Q: What does ML-r²SCAN+U give for Co8MnO24Sn3Ti4 (P-1)?
A: The effective mass of electrons is 4 m0.

Q: What does ML-r²SCAN+U+rVV10 give for scandium fluoride (R-3)?
A: The effective mass of electrons is 7 m0.

Q: What does ML-r²SCAN+U give for Fe11O16 (R-3m)?
A: The effective mass of electrons is 2.7 m0.

Q: What does ML-r²SCAN+rVV10 give for AsGa3S3 (Pc)?
A: The effective mass of electrons is 0.22 m0.

Q: What does ML-HSE06 with spin-orbit coupling where it matters, over all directions give for Al4KNa3O16Si4 (P2_1)?
A: The effective mass of electrons is 0.5 m0.

Q: What does ML-DFT (r2SCAN) give for Ra3ZnNb2O9 (P-3m1)?
A: The effective mass of electrons is 1.2 m0.

Task: estimate the ML-DFT (r2SCAN) result for BiIO2Sn (P-1).
Answer: effective mass of electrons 0.4 m0

Q: What does ML-DFT (r2SCAN) give for Mg2BeZn3Cd6S12 (Cc)?
A: The effective mass of electrons is 0.22 m0.

Task: estimate the ML-r²SCAN+U result for Ca3MgO13Si2Ti3 (P2_1/m).
Answer: effective mass of electrons 3 m0

Q: What does ML-r²SCAN+rVV10 give for Rb3Ca12InSb8As2 (Pmc21)?
A: The effective mass of electrons is 0.7 m0.

Task: estimate the ML-r²SCAN+U result for Co2O6TeTi (P-3).
Answer: effective mass of electrons 4 m0

Task: estimate the ML-DFT (r2SCAN) result for ordered Sc0.125Al0.875N (Pm).
Answer: effective mass of electrons 0.4 m0